Estimates, from a fitted model

ML-estimated mean atomic volume [Å³]
Sb8S9 | 25.3
Hg₂Gd(BO₃)₂Cl | 14.03
Mn₀.₉Hf₀.₁ | 13.30
K₂Cu₂Mo₃O₁₂ (P2₁3) | 15.52
K₅Na₂Ag₂SbP₂ | 32.0
Cu₅Ge₄Li₂O₁₄ | 11.28
SrEu2Fe2O6 | 13.11
Sb2CuS4 (Fd-3m) | 22.4
TaCl2O2F6 | 16.37
Ca₀.₀₃La₀.₉₇PO₄ | 12.79
KIn(SiO3)2 | 12.94
ZnH₂C₂ClN₃ | 13.22
VSeO (P4/nmm) | 15.61
Ti12CdP2H10O6 | 9.74
V₈Ga₃Ru₆W₄ | 14.09
Si₃H₉As | 14.11
La2Ti4O11 | 12.30
CaLaScO4 | 13.86
NaNiSi2O6 | 10.59
Na2VCuS4 | 22.5
TaBi₂O₆ | 14.06
ZrCu₂Si | 14.48
NbH₄NiPO₄ | 9.87
TlNb₂PTe₁₀ | 31.2